These calculated values have been blurred a little, so none is exact.

If approximate hybrid DFT (HSE06) is used for Mg_B–Va_B in hexagonal BN (remark: Mg_B–v_B(+1) can rearrange into a lower defect; Mg_B–v_B can rearrange into a lower defect; v_B can rearrange into a lower defect), the resulting binding energy E_b ((Mg_B-Va_B)^• from Mg_B^• + Va_B^×, isolated defects minus complex) is about 3.11 eV.
For the diffusion activation energy Q of Va_Nb-mediated Zn_Nb diffusion in Nb, approximate DFT (r2SCAN) yields 3.28 eV.
Density functional theory with approximate r2SCAN+rVV10 with HSE06 band edges puts the electron barrier from the substrate into the film for I-42m Cu2ZnGeS4(110) on F-43m AlSb(110) at -0.70 eV.
According to approximate hybrid DFT (HSE06), the segregation energy E_seg from the InP interior for bismuth sitting on arsenic or phosphorus sites where the In0.5Al0.5As layer meets the underlying InP(001) (1.43 x 10^14 cm^-2) equals 0.0 eV.
For Ge hopping between interstitial positions in 4H-SiC (q=0), the upper bound to the energy barrier for migration in three dimensions at the approximate DFT (r2SCAN) level of theory is 1.95 eV.
As for interstitial F at the In0.25Ga0.75N/GaN(0001) interface (2.85 x 10^14 cm^-2), the energy of an interstitial in GaN away from the interface, relative to the main interface site with approximate hybrid DFT (HSE06) comes out at about 0.66 eV.
The predicted electron barrier from the bottom layer into the top layer for HfS2 on PdSe2, using approximate r2SCAN+rVV10 with HSE06 band edges, is about -1.46 eV.
Within the approximate hybrid DFT (HSE06) approximation, the binding energy E_b (neutral defects, isolated defects minus complex) for C_B–Va_B in h-BN (P63/mmc) (remark: v_B can rearrange into a lower defect) takes the value 4.2 eV.
With exchange and correlation described by approximate r2SCAN (Ansatz, on a learned potential's structure, mesh ang: 32), the segregation energy normalised per defect for the Ru (20-21) GB co-doped with S (interstitial position 1) and N (large-volume substitutional position) is -0.9 eV.
The approximate DFT (r2SCAN) value of the segregation energy E_seg from the GaN interior for S_N at the In0.25Ga0.75N/GaN(0001) interface (0.95 x 10^14 cm^-2) is -0.59 eV.
Estimated transition level ε(+2/0) measured down from the CBM for F_O–Zr_Ga in beta-Ga2O3 (remark: F_O–Zr_Ga(0) has rearranged away from the named sites; at or just beyond a band edge in HSE06) (approximate PBE0): 0.15 eV.
If you need the work of separation W_sep for the CoAl(110)–W5Si3(101) interface, approximate r2SCAN+rVV10 gives about 3.59 J m-2.
Note that the approximate PBE0 binding energy E_b ((Zr_Y-Va_Y)^• from Zr_Y^• + Va_Y^×, isolated defects minus complex) for Zr on Y's site next to a vacancy of Y in cubic Y2O3 (Ia-3) (remark: the host may rearrange around Zr_Y–v_Y(+1)) is about 0.41 eV.
For monolayer α-In2Se3 (octahedral In down) on Mo(111) (remark: the sheet didn't stay whole), the work per unit area to rigidly separate the interface at the approximate r2SCAN+rVV10 level of theory is 4.90 J m-2.
At the approximate r2SCAN (VASP, relaxed) level, the electron barrier height shift for Sb_Si at the a-Zr0.50Si0.50/Si contact (sample 2, plane 2, site 2, neighbours: 1 Zr, 4 Si) is -0.28 eV.
If you need the transition level ε(0/-2) measured from the VBM for F_O–N_O in HfSiO4 (I41/amd) (remark: the host may rearrange around F_O–N_O(-2)), approximate hybrid DFT (HSE06) gives 6.09 eV.
